Estimates, from a fitted model

# ML-estimated lattice thermal conductivity [W m⁻¹ K⁻¹]; ML-estimated modulus of rigidity [GPa]
Ag<sub>0.001</sub>Cu<sub>0.009</sub>Bi<sub>2</sub>Te<sub>2</sub>Se | 0.90 18.8
Cu0.0092Ag0.0008Bi2Te3 (R-3m) | 0.99 18.2
CaAgN | 4.17 45.4
SnTe<sub>0.06</sub>Se<sub>1.94</sub> | 2.57 18.4
Sb<sub>3</sub>SiSe<sub>2</sub> | 1.10 18.0
GeTe<sub>3</sub>As | 0.78 15.9
Ni<sub>2</sub>CoGa | 12.4 62
PdReSi<sub>6</sub> | 6.8 90